Estimates from a network trained on simulations for known or invented materials:

formula & symmetry & method & total infrared intensity [km/mol] \\
\hline
vacancy-ordered double perovskite cesium tellurium iodide & - & ML-r2SCAN+rVV10 and r2SCAN & 787 \\
BGSe (BaGa₄Se₇) & Pc & ML-r2SCAN+rVV10 and r2SCAN & 2166 \\
Al₄Ra₃B₆O₁₈ & Cc & ML-r2SCAN & 23891 \\
AgLaCaS₃ & Pnma & ML-r2SCAN+rVV10 and r2SCAN & 2563 \\
BeHg₃Te₄ & P4̄3m & ML-r2SCAN+rVV10 and r2SCAN & 1681 \\
Li₂SbS₃ & P1̄ & ML-r2SCAN & 2774 \\
PaP2O6F2 & P-3m1 & ML-r2SCAN & 9371 \\
Mn₂Pr₂O₃Te₂ & I4/mmm & ML-r2SCAN and HSE06 & 7218 \\
TiZr₂Sr₃O₉ & P1̄ & ML-r2SCAN & 23537 \\
calcium metaphosphate (CaP₂O₆) & P3̄1m & ML-r2SCAN & 7707 \\
Nb₂Cd₃O₈ & Cmce & ML-r2SCAN & 9935 \\
LaBTe3 & C2/c & ML-r2SCAN and HSE06 & 1668 \\
UNiF₆ & P1̄ & ML-r2SCAN+U and HSE06 & 2460 \\
lead magnesium tungstate (Pb₂MgWO₆) & C2 & ML-r2SCAN & 11248 \\
CuPbF6 & R-3 & ML-r2SCAN+U and HSE06 & 2024 \\
silver sulfite (Ag₂SO₃) & P2₁/c & ML-r2SCAN & 2584 \\
In₂HgO₄ & Cc & ML-r2SCAN & 4713 \\
Ga₄BrO₄F₃ & Cc & ML-r2SCAN+rVV10 and r2SCAN & 5537 \\
ZnAl4S7 & Pc & ML-r2SCAN+rVV10 and r2SCAN & 5272 \\
sodium tellurate (Na₂TeO₄) & Fd3̄m & ML-r2SCAN & 2425 \\
Cu₂Rb₃O₄ & Cmcm & ML-r2SCAN and HSE06 & 2733 \\
NpHgLiO₅ & C2/c & ML-r2SCAN & 5644 \\
AlNiF₆ & P1̄ & ML-r2SCAN+U and HSE06 & 2855 \\
CsGdC₂O₆ & P1̄ & ML-r2SCAN and HSE06 & 7865 \\
InNbLi₆P₂O₁₁ & P6₃ & ML-r2SCAN & 16180 \\
TmLaO₃ & P1 & ML-r2SCAN & 4492 \\
Pt₂CoO₅ & Cmcm & ML-r2SCAN+U and HSE06 & 4319 \\
PdSr₄S₆ & R3̄c & ML-r2SCAN & 3855 \\
Sr2YSbO6 & P21/c & ML-r2SCAN & 7892 \\
InCa₂PN₄ & Pmn2₁ & ML-r2SCAN & 8495 \\
strontium magnesium disilicate (Sr₂MgSi₂O₇) & P4̄2₁m & ML-r2SCAN & 7034 \\
ZnCs₃Cl₅ & I4/mcm & ML-r2SCAN+rVV10 and r2SCAN & 870 \\